Estimated by a model fitted to DFT

[estimated HSE06] monoclinic ZrO2, nearest-neighbor pair of W on the Zr site and substitutional Al on the Zr sublattice (remark: shallow levels aren't counted): transition level below conduction band (0/-1) = 1.41 eV
[ML-estimated HSE06] cubic BN, C_B-Cd_B pair (remark: shallow levels aren't counted): +1/0 thermodynamic level below the CBM = 5.21 eV
[ML-estimated HSE06] α-Al2O3, Fe in place of one Al atom paired with Hf substituting for Al (remark: shallow levels aren't counted): +2/+1 thermodynamic level below the CBM = 7.42 eV
[surrogate HSE06] zinc-blende InP, nearest-neighbour configuration of Zn substituting for In and Li substituting for In (remark: shallow levels aren't counted): 0/-1 transition level relative to the CBM (downward) = 1.11 eV
[estimated HSE06] 3C-SiC (F-43m), single Au atom replacing Si paired with a single Sc atom replacing C at nearest-neighbour distance (remark: shallow levels aren't counted): -1/-2 level below the conduction band minimum = 0.06 eV
[ML-estimated HSE06] MgO (Fm-3m), Sc_Mg substitutional defect in the first coordination shell of As occupying one Mg site (remark: shallow levels aren't counted): E_C − ε(0/-2) = 0.39 eV
[ML-estimated DFT-HSE06] tetragonal SrTiO3 (I4/mcm), Sb on Ti's site next to interstitial vanadium (V, which isn't a vacancy) (remark: shallow levels aren't counted): (+/0) level's depth below the conduction band minimum = 0.18 eV
[estimated HSE06] monoclinic HfO2, complex of substitutional silver on the hafnium sublattice and a Si_Hf substitution (remark: shallow levels aren't counted): ε(-3/-4) measured down from the conduction band edge = 0.27 eV
[surrogate HSE06] germanium, complex of arsenic in place of one germanium atom and an extra, interstitial manganese atom (remark: shallow levels aren't counted): distance of the +2/+1 level below the conduction band = 0.45 eV
[ML-HSE06] α-quartz SiO2 (P3221), complex of a vacant oxygen site and interstitial nitrogen (remark: shallow levels aren't counted): charge transition level (+2/+1) below the conduction band minimum = 7.33 eV
[surrogate HSE06] β-Si3N4, Ga in place of one Si atom next to an Y atom occupying a Si site (remark: shallow levels aren't counted): ε(-1/-2) measured down from the conduction band edge = 4.05 eV
[surrogate HSE06] diamond, K_i defect and H at an interstitial site on neighbouring sites (remark: shallow levels aren't counted): transition level below conduction band (+2/+1) = 4.77 eV